Rough figures, taken from calculations and perturbed at random

{"formula": "zinc-blende ZnSe", "case": "Al substituting for Zn and Cl at a site normally held by Se on neighbouring sites", "xc": "approximate HSE06", "remark": "the host may rearrange around Al_Zn–Cl_Se(0)", "binding energy (positive if they attract) (Fermi level at the conduction band's bottom) [eV]": 0.29}
{"formula": "monoclinic ZrO2", "case": "Ti_Zr-V_O complex", "xc": "approximate HSE06", "binding energy associated with Ti_Zr(+1) + v_O(+2) → Ti_Zr–v_O(+3) [eV]": 0.3}
{"formula": "molybdenite (MoS2)", "sg": "P63/mmc", "case": "Cl on the S site paired with F replacing a S atom", "xc": "approximate HSE06", "binding energy for all-neutral constituents [eV]": 0.75}
{"formula": "4H-SiC", "sg": "P63mc", "case": "vacant C site beside B in place of one Si atom", "xc": "approximate HSE06", "association energy for B_Si(-1) + v_C(0) → B_Si–v_C(-1) [eV]": 0.88}
{"formula": "zinc-blende InP", "case": "C on P's site next to P on In's site", "xc": "approximate HSE06", "binding energy (attraction positive) for C_P(-1) + P_In(+2) → C_P–P_In(+1) [eV]": 1.12}
{"formula": "diamond-cubic Ge", "case": "complex of substitutional sulfur on the germanium sublattice and a Sn_Ge substitution", "xc": "approximate HSE06", "pair binding energy (S_Ge(+2) + Sn_Ge(0) → S_Ge–Sn_Ge(+2)) [eV]": 0.39}
{"formula": "θ-Al2O3", "case": "Si atom occupying an Al site paired with an Al vacancy", "xc": "approximate HSE06", "remark": "the host may rearrange around Si_Al–v_Al(+2); v_Al(+2) can rearrange into a lower defect; the host may rearrange around v_Al(+2)", "binding energy evaluated at the valence band's top [eV]": -1.05}
{"formula": "ZB GaAs", "case": "In substituting for Ga paired with the As vacancy", "xc": "approximate HSE06", "remark": "v_As can rearrange into a lower defect", "neutral binding energy [eV]": 0.78}
{"formula": "hexagonal La2O3", "case": "nearest-neighbor pair of nitrogen on the oxygen site and germanium substituting for lanthanum", "xc": "approximate HSE06", "remark": "the host may rearrange around N_O(+2)", "pair binding energy (Ge_La(+1) + N_O(+2) → Ge_La–N_O(+3)) [eV]": 0.72}
{"formula": "bixbyite In2O3", "sg": "Ia-3", "case": "Mo_In-Zn_In complex", "xc": "approximate HSE06", "complex binding energy for total charge +1 [eV]": 1.06}
{"formula": "InGaZnO4", "sg": "P2/m", "case": "Al_Ga substitution next to an O_i interstitial, an ordered alloy", "xc": "approximate HSE06", "binding energy associated with Al_Ga(0) + O_i(+1) + h⁺ → Al_Ga–O_i(+2) [eV]": 0.57}
{"formula": "β-Ga2O3", "case": "Ge on Ga's site next to Zn on Ga's site", "xc": "approximate HSE06", "energy gain upon Ge_Ga(+1) + Zn_Ga(+1) → Ge_Ga–Zn_Ga(+2) [eV]": -0.34}